Surrogate-model predictions

Pm-3m MgPd(111) on Pm-3m ScPt3(110) by ML-predicted r2SCAN+rVV10 => ideal work of separation 3.88 J/m^2
triiron aluminide (110)/diplatinum silicide (101) interface by ML-predicted r2SCAN+rVV10 => ideal work of separation 3.32 J/m^2
Pnma TiB(001) on I-42d AgGaS2(110) by ML-predicted r2SCAN+rVV10 (remark: this method failed a lab check: work of separation) => ideal work of separation 2.59 J/m^2
hafnium dihydride (112)/nickel monosilicide (011) interface by ML-predicted r2SCAN+rVV10 => ideal work of separation 3.21 J/m^2
silver(100)/Ti₈C₅(01-12) interface by ML-predicted r2SCAN+rVV10 => ideal work of separation 2.08 J/m^2
Cu(111) on BiOCl(001) (matlockite structure) by ML-predicted r2SCAN+rVV10 (remark: this method failed a lab check: a work of adhesion's change between two substrates) => ideal work of separation 0.44 J/m^2
LaPb₃(100)/CaAg(111) interface by ML-predicted r2SCAN+rVV10 => ideal work of separation 1.28 J/m^2
monoclinic molybdenum dioxide (100)/thorium monotelluride (111) interface by ML-predicted r2SCAN+rVV10 => ideal work of separation 2.83 J/m^2
ErMg(100)/dimolybdenum nitride (001) interface by ML-predicted r2SCAN+rVV10 => ideal work of separation 3.12 J/m^2
pentavanadium trisilicide (101)/rhombohedral alumina(01-12) interface by ML-predicted r2SCAN+rVV10 (remark: this method failed a lab check: work of separation) => ideal work of separation 2.13 J/m^2
P4/nmm ThOTe(001) on C2/m As2Te3(100) by ML-predicted r2SCAN+rVV10 => ideal work of separation 0.24 J/m^2
Fm-3m ThSe(100) on R-3m KLaTe2(10-14) by ML-predicted r2SCAN+rVV10 (remark: this method failed a lab check: work of separation) => ideal work of separation 0.57 J/m^2
Ca₃SiO(001)/copper gallium sulfide (110) interface by ML-predicted r2SCAN+rVV10 => ideal work of separation 1.33 J/m^2
R-3m RbDyO2(0001) on F-43m BN(110) by ML-predicted r2SCAN+rVV10 => ideal work of separation 0.38 J/m^2
lanthanum tristannide (100)/YAg(110) interface by ML-predicted r2SCAN+rVV10 => ideal work of separation 2.03 J/m^2
Fm-3m Ir(100) on P4132 Mo3Al2C(100) by ML-predicted r2SCAN+rVV10 => ideal work of separation 5.28 J/m^2